Machine-learning estimates, not calculations

Within estimated r²SCAN+rVV10, P63/mmc Be(0001)/P42/mnm SnO2(100) (remark: this method failed a lab check: work of separation) is found to have a work of separation per unit area of 2.8 J m-2.
Fm-3m TaN(100)/Pmn21 WTe2(001) was studied in estimated r²SCAN+rVV10, where its work of separation per unit area equals 1.1 J m-2.
Within estimated r²SCAN+rVV10, Im-3m Cr(100) on Pm-3m KMgF3(100) (remark: this method failed a lab check: work of separation) is found to have a work of separation per unit area of 0.5 J m-2.
Within estimated r²SCAN+rVV10, Pm-3m LuPd(110)/I4/mcm Ni2B(101) is found to have a work of separation per unit area of 4 J m-2.